Approximate values: calculated results with some random noise added.

Within the approximate r2SCAN approximation, the conduction band discontinuity ΔE_c (positive if higher in Si₀.₅Ge₀.₅) for the Si₀.₅Ge₀.₅/Si(001) heterointerface (remark: the alloy is an ordered stand-in) takes the value about 0.42 eV.
In the approximate HSE06 description of a pair made of a Li interstitial and a C dopant on an O site (Liᵢ–C_O) in m-HfO₂ (remark: C_O–Li_i(+5) may not be converged), the metastable charge-state transition level (5+/6+) under the CBM is about 4.60 eV.
Method: approximate r2SCAN (VASP, relaxed); property: ΔΦ_Bn; structure: Sn_Si at the a-Ti₀.₅₀(Si,Ge)0.50/Si₀.₅Ge₀.₅ contact (sample 15, plane 3, site 1, neighbours: 2 Ge, 2 Si); value: 0.18 eV.
The energy for In-site substitution in the seventh InP atomic plane with respect to the main interfacial site that approximate r2SCAN assigns to Ga_Al or Ga_In at the In₀.₅Al₀.₅As/InP(001) interface (1.43 × 10¹⁴ atoms per square centimeter) is about -0.1 eV.
The approximate PBE0 prediction for the charge-state transition level (0/1+) referenced to the VBM of a pair made of a H interstitial and a C dopant on an O site (Hᵢ–C_O) in quartz (SiO₂) (P3₂21, #154) is 1.9 eV.
Note that the approximate HSE06 E(impurity at interface) − E(impurity in bulk Si) for S in place of Si at the interface of GaP on Si(001) (1.69×10¹⁴ per cm²) is -0.38 eV.
Within the approximate HSE06 approximation, the association energy for Fermi level at the conduction band minimum (> 0 is attractive) for a vacancy of Ge next to interstitial Li in diamond-cubic Ge (Fd-3m) (remark: the atom fills the vacancy) takes the value 1.4 eV.
In the case of I41/amd WB(001) on Pa-3 MgSe2(100) (remark: this method failed a lab check: a barrier's change between two metals on one substrate), the p-type SBH from approximate r2SCAN+rVV10 with HSE06 band edges is 1.3 eV.
If you need the metastable charge-state transition level (2+/3+) under the CBM for a pair made of a Nb dopant on a Hf site and a N dopant on an O site (Nb_Hf–N_O) in monoclinic HfO₂ (P2₁/c, #14), approximate HSE06 gives 4.2 eV.
As for P-43m Cu₃VSe₄(110) on top of Fm-3m CeO₂(110), the conduction band discontinuity ΔE_c (positive if higher in Cu₃VSe₄) with approximate r2SCAN+rVV10 with HSE06 band edges comes out at 0.1 eV.
Result for the S-on-N substitutional defect at the interface of Al₀.₂₅Ga₀.₇₅N on (0001)-oriented GaN (2.85 × 10¹⁴ atoms per square centimeter), approximate r2SCAN level, segregation energy from bulk GaN: 0.0 eV.
The approximate HSE06 data give the association energy for neutral pair from neutral constituents (> 0 is attractive) for a pair made of a substitutional P impurity and a substitutional Ge impurity (P_Si–Ge_Si) in Si-I as about -0.8 eV.
If you need the association energy for F_O¹⁺ + Ti_Hf¹⁻ -> (F_O–Ti_Hf)⁰ (> 0 is attractive) for a pair made of a Ti dopant on a Hf site and a F dopant on an O site (Ti_Hf–F_O) in monoclinic HfO₂ (P2₁/c, #14), approximate HSE06 gives about 0.39 eV.
